Please note that all values here are machine-learned estimates of the indicated method's results, not actual calculations or measurements. Some random noise has been added.

Property: complex binding energy (energy released on pairing) for neutral pair from neutral constituents; system: a vacancy of Ga next to Bi on N's site in wurtzite GaN (P63mc); ML-predicted HSE06 hybrid DFT value: 7.0 eV.
ML-predicted HSE06 hybrid DFT pair binding energy (energy of the isolated neutral defects minus that of the neutral pair) for Sb on the Te sublattice immediately neighbouring Cd substituting for Te in single-layer MoTe2: about 1.07 eV.
In ML-predicted HSE06 hybrid DFT, the E_b for neutral pair from neutral constituents (energy cost of separating the pair) associated with a defect pair of antimony at the oxygen position and nickel in an interstitial position in ceria (cerium dioxide) is 1.9 eV.
ML-predicted HSE06 hybrid DFT predicts the binding energy (positive if they attract) (between neutral defects) for Ru on La's site next to interstitial Au in hexagonal La2O3 (P-3m1) to be 2.4 eV.
Note that the ML-predicted HSE06 hybrid DFT binding energy (positive if they attract) (between neutral defects) for a manganese–iron defect pair (Mn(Hf)–Feᵢ) in o-hafnium oxide (Pca2₁) is about 6.21 eV.
We consider the Zr-Sb pair (Zrᵢ–Sb(S)) in 2H-tungsten disulfide (P6₃/mmc), for which the ML-predicted HSE06 hybrid DFT binding energy Eb (neutral defects, isolated defects minus complex) is about 0.9 eV.
Turning to a hafnium interstitial defect complexed with lithium replacing zinc in zinc telluride, the ML-predicted HSE06 hybrid DFT Eb for neutral pair from neutral constituents (positive = bound) amounts to about 2.93 eV.
The ML-predicted HSE06 hybrid DFT binding energy Eb for neutral defects (energy released on pairing) for the complex formed by phosphorus replacing oxygen and tantalum replacing scandium in cubic Sc₂O₃ (Ia-3) is 3.3 eV.
The binding energy of the complex (positive means attraction) for neutral pair from neutral constituents for Bi on O's site next to interstitial Cr in wurtzite ZnO (P63mc), according to ML-predicted HSE06 hybrid DFT, is 2.0 eV.
In the case of a defect pair of bismuth on the cadmium site and a sodium interstitial defect in zinc-blende CdTe, the binding energy (positive if they attract) (between neutral defects) from ML-predicted HSE06 hybrid DFT is about 0.4 eV.
Turning to H replacing As paired with Co replacing B in cubic boron arsenide, the ML-predicted HSE06 hybrid DFT binding energy (positive if they attract) (between neutral defects) amounts to 2.29 eV.
